Machine-learning estimates for known or invented materials (not simulated directly):

ML-r2SCAN+rVV10 with HSE06 band edges predicts that monolayer arsenene on Ta(110) (remark: this method failed a lab check) has a Schottky barrier height for electrons of 0.96 eV.